ML-r2SCAN predicts that RhAl₆Ba₅ (C2/m) has a plasmonic quality −ε1/ε2 at 633 nm of 0.06.

ML-r2SCAN gives SnAl₂InAu₂ (P4/nmm) a plasmonic quality −ε1/ε2 at 633 nm of 0.18.

ML-r2SCAN predicts that Rh₄Co₃Ga₂Y₃Ca₂ (Cmce) has a plasmonic quality −ε1/ε2 at 633 nm of 0.10.

ML-r2SCAN gives PdSb₆Al (Fm3̄m) a plasmonic quality −ε1/ε2 at 633 nm of 0.46.